Estimates for ideal, clean interfaces

formula & method & remark & result \\
\hline
hexagonal YCu5(11-21) covered by tetragonal Ir3Si(101) & ML-estimated r²SCAN+rVV10 & - & separation work 4.06 J/m2 \\
rhombohedral Te4O9(0001) covered by hexagonal BeO(0001)A & ML-estimated r²SCAN+rVV10 & - & separation work 0.75 J/m2 \\
hexagonal Be(10-10) covered by orthorhombic NiSi(111) & ML-estimated r²SCAN+rVV10 & - & separation work 3.3 J/m2 \\
cubic Nb3Pt(100) covered by cubic Nb3Au(111) & ML-estimated r²SCAN+rVV10 & - & separation work 4.42 J/m2 \\
Pnma Ru2Si(001) on Pnma LaRhO3(100) & ML-estimated r²SCAN+rVV10 & this method failed a lab check: work of separation & separation work 3.43 J/m2 \\
cubic ZrRu(100) covered by cubic VIr3(111) & ML-estimated r²SCAN+rVV10 & - & separation work 4.86 J/m2 \\
cubic RaF2(111) covered by cubic PrCd(110) & ML-estimated r²SCAN+rVV10 & this method failed a lab check: work of separation & separation work 0.75 J/m2 \\
P63/mmc AuSn(10-11) on P-3m1 HfSe2(0001) & ML-estimated r²SCAN+rVV10 & this method failed a lab check: work of separation & separation work 0.52 J/m2 \\
I4/mmm MoSi2(101) on Fm-3m Na2S(110) & ML-estimated r²SCAN+rVV10 & this method failed a lab check: work of separation & separation work 0.77 J/m2 \\
orthorhombic SrNbO3(101) covered by orthorhombic FeB(210) & ML-estimated r²SCAN+rVV10 & - & separation work 2.69 J/m2 \\
cubic MgSe2(100) covered by hexagonal ScB2(10-11) & ML-estimated r²SCAN+rVV10 & this method failed a lab check: work of separation & separation work 2.05 J/m2 \\
hexagonal ZrNi3(10-11) covered by hexagonal TiB2(0001) & ML-estimated r²SCAN+rVV10 & - & separation work 5.61 J/m2 \\
cubic Pt(111) covered by cubic NdMg2(111) & ML-estimated r²SCAN+rVV10 & - & separation work 4.33 J/m2 \\
orthorhombic BaAu2P4(001) covered by cubic ThTe(110) & ML-estimated r²SCAN+rVV10 & this method failed a lab check: work of separation & separation work 2.08 J/m2 \\
hexagonal Lu(10-10) covered by trigonal Co2AlSi2(0001) & ML-estimated r²SCAN+rVV10 & - & separation work 3.69 J/m2 \\
P6/mmm TiB2(10-11) on P6/mmm VB2(10-11) & ML-estimated r²SCAN+rVV10 & - & separation work 6.21 J/m2 \\
Pm-3m NiAl(110) on R-3m RbHoS2(0001) & ML-estimated r²SCAN+rVV10 & this method failed a lab check: work of separation & separation work 0.28 J/m2 \\
monoclinic In2Ge2O7(110) covered by tetragonal NbAs(103) & ML-estimated r²SCAN+rVV10 & this method failed a lab check: work of separation & separation work 1.24 J/m2 \\
P63/mmc TaS2(0001) on P213 PdGa(111) & ML-estimated r²SCAN+rVV10 & - & separation work 1.35 J/m2 \\
Sn(100)/fluorite-structured ThO2(110) & ML-estimated r²SCAN+rVV10 & this method failed a lab check: a work of adhesion's change between two substrates & ideal work of separation (W_sep) 0.62 J/m2 \\
hexagonal SrIn2P2(0001) covered by monoclinic HfSe3(10-1) & ML-estimated r²SCAN+rVV10 & - & separation work 1.3 J/m2 \\
Cmcm VB(111) on Fm-3m MgO(100) & ML-estimated r²SCAN+rVV10 & this method failed a lab check: work of separation & separation work 0.8 J/m2 \\
P63/mmc Lu(10-10) on R3m Sb2TeSe2(0001) & ML-estimated r²SCAN+rVV10 & this method failed a lab check: work of separation & separation work 2.43 J/m2 \\
Na(110)/monoclinic tungsten trioxide-structured WO3(001) & ML-estimated r²SCAN+rVV10 & this method failed a lab check: a work of adhesion's change between two substrates & ideal work of separation (W_sep) 1.83 J/m2 \\
cubic OsSi(100) covered by cubic MgAg(100) & ML-estimated r²SCAN+rVV10 & this method failed a lab check: work of separation & separation work 3.28 J/m2 \\
hexagonal Ti2InN(10-10) covered by tetragonal TiAl(110) & ML-estimated r²SCAN+rVV10 & - & separation work 1.88 J/m2 \\
hexagonal TaSi2(10-10) covered by cubic PrH2(110) & ML-estimated r²SCAN+rVV10 & - & separation work 2.38 J/m2 \\
Fm-3m Au(100) on Pm-3m LaPb3(100) & ML-estimated r²SCAN+rVV10 & - & separation work 2.32 J/m2 \\
tetragonal BaZrN2(001) covered by tetragonal Bi2O2Te(103) & ML-estimated r²SCAN+rVV10 & - & separation work 0.88 J/m2 \\
trigonal Nd2O2S(0001) covered by tetragonal SrWO4(112) & ML-estimated r²SCAN+rVV10 & - & separation work 1.05 J/m2 \\
orthorhombic BaTiO3(100) covered by monoclinic ZrTe3(001) & ML-estimated r²SCAN+rVV10 & this method failed a lab check: work of separation & separation work 0.47 J/m2 \\
I4/mmm NbGa3(001) on Fm-3m Au(100) & ML-estimated r²SCAN+rVV10 & - & separation work 2.76 J/m2 \\